Rough figures, taken from calculations and perturbed at random.

The approximate hybrid DFT (HSE06) result for the metastable transition level below conduction band (-2/-3) of Ba on Hf's site next to Sr on Hf's site in monoclinic HfO2 (P21/c) is 3.54 eV.
The approximate hybrid DFT (HSE06) result for the metastable transition level below conduction band (-1/-2) of a La<sub>Zr</sub>-Mg<sub>Hf</sub> pair in ordered Hf<sub>0.5</sub>Zr<sub>0.5</sub>O<sub>2</sub> (No. 7, ordered alloy phase) (remark: the host may rearrange around La_Zr–Mg_Hf(-1)) is about 3.61 eV.
In the case of a Si<sub>Zr</sub>-O<sub>i</sub> pair in monoclinic ZrO<sub>2</sub> (No. 14), the metastable transition level below conduction band (0/-1) from approximate hybrid DFT (HSE06) is 2.82 eV.
The short answer is that the approximate hybrid DFT (HSE06) metastable transition level below conduction band (-1/-2) for Y vacancy in cubic Y2O3 (Ia-3) is about 3.8 eV.
Approximate hybrid DFT (HSE06) | a vacancy of O next to a vacancy of O in α-quartz SiO2 (P3221) (remark: v_O–v_O(+2) may not be converged) | metastable transition level below conduction band (+3/+2) | 6.29 eV
At the approximate hybrid DFT (HSE06) level, the metastable transition level below conduction band (+4/+3) for a N<sub>O</sub>-V<sub>O</sub> pair in anatase TiO<sub>2</sub> (remark: a level of N_O–v_O may be missing) is about 1.0 eV.
Checked the approximate hybrid DFT (HSE06) metastable transition level below conduction band (+1/0) for a N<sub>C</sub>-P<sub>Si</sub> pair in 4H-SiC (No. 186) and got about 1.68 eV.
At the approximate hybrid DFT (HSE06) level, the metastable transition level below conduction band (-1/-2) for a B<sub>C</sub>-F<sub>i</sub> pair in 4H-SiC (No. 186) is about 1.34 eV.
Within the approximate hybrid DFT (HSE06) approximation, the metastable transition level below conduction band (0/-1) for a F<sub>O</sub>-V<sub>Sr</sub> pair in tetragonal SrTiO<sub>3</sub> (remark: sensitive to the host's soft mode; the perfect host can distort, which the reference lacks) takes the value about 3.03 eV.
The value we adopt for the approximate hybrid DFT (HSE06) metastable transition level below conduction band (-1/-2) of a F<sub>O</sub>-Si<sub>Sc</sub> pair in cubic Sc<sub>2</sub>O<sub>3</sub> (No. 206) is 0.33 eV.
The approximate hybrid DFT (HSE06) value of the metastable transition level below conduction band (0/-1) for a Ca<sub>Y</sub>-N<sub>O</sub> pair in cubic Y<sub>2</sub>O<sub>3</sub> (No. 206) is 3.82 eV.
